Predictions of a model fitted to DFT:

[ML-r2SCAN with HSE06 band edges] strontium magnesium molybdenum oxide (Sr₂MgMoO₆) in I4/m, no. 87, Dy_Mg (remark: further charges may be stable; 4f levels left out): (0/+) thermodynamic transition level above the valence band edge = 3.18 eV
[ML-DD-RSH-CAM] indium orthoniobate (InNbO₄) in Cmcm, no. 63, F_O (remark: further charges may be stable): (0/+) thermodynamic transition level above the valence band edge = 5.13 eV
[ML-DD-RSH-CAM] Ba₃(InO₃)As in P6₃/mmc, no. 194, O_As (remark: further charges may be stable): (0/+) thermodynamic transition level above the valence band edge = 1.30 eV
[ML-DFT-HSE06] BaHf(VO₄)₂ in C2/m, no. 12, F_O (remark: further charges may be stable): (0/+) thermodynamic transition level above the valence band edge = 3.07 eV
[ML-DD-RSH-CAM] Li₃Zn₂SbO₆ in C2/m, no. 12, At_O (remark: further charges may be stable): (0/+) thermodynamic transition level above the valence band edge = 5.29 eV
[ML-DFT-HSE06] Mg₅NiO₆ in C2/m, no. 12, Ca_Mg (remark: further charges may be stable): (0/+) thermodynamic transition level above the valence band edge = 0.34 eV
[ML-DFT-HSE06] AgIn₃P₂Se₂ in P4̄m2, terbium substituting for silver (remark: further charges may be stable; 4f levels left out): (0/+) thermodynamic transition level above the valence band edge = 0.95 eV
[ML-r2SCAN with HSE06 band edges] LiSrGaN₂ in Amm2, no. 38, N_Li (remark: further charges may be stable): (0/+) thermodynamic transition level above the valence band edge = 1.29 eV
[ML-DFT-HSE06] Ba₃C₄ in Fdd2, no. 43, V_C (remark: further charges may be stable): (0/+) thermodynamic transition level above the valence band edge = 0.68 eV
[ML-r2SCAN with HSE06 band edges] Li₆NBr₃ in Ibca, no. 73, C_N (remark: further charges may be stable): (0/+) thermodynamic transition level above the valence band edge = 1.29 eV
[ML-DFT-HSE06] silicon(IV) selenide (SiSe₂) in Ibam, no. 72, In_Se (remark: further charges may be stable): (0/+) thermodynamic transition level above the valence band edge = 1.34 eV
[ML-r2SCAN with HSE06 band edges] Cu(AsO₃)₂ in P2₁/c, no. 14, F_O (remark: further charges may be stable): (0/+) thermodynamic transition level above the valence band edge = 2.67 eV
[ML-r2SCAN+rVV10 with HSE06 band edges] Zn₂SnSe₄ in I4̄, no. 82, Seᵢ (remark: further charges may be stable): (0/+) thermodynamic transition level above the valence band edge = 0.47 eV
[ML-DFT-HSE06] ordered Hf₀.₈₇₅Zr₀.₁₂₅O₂ in P1, no. 1, Nb_Zr (remark: further charges may be stable): (0/+) thermodynamic transition level above the valence band edge = 3.61 eV
[ML-r2SCAN+rVV10 with HSE06 band edges] Sr₂CaAl₂As₄ in C2/m, no. 12, Ba_Ca (remark: further charges may be stable): (0/+) thermodynamic transition level above the valence band edge = 0.01 eV
[ML-DFT-HSE06] cubic double perovskite Sr₂InSbO₆, La_Sr (remark: further charges may be stable): (0/+) thermodynamic transition level above the valence band edge = 3.28 eV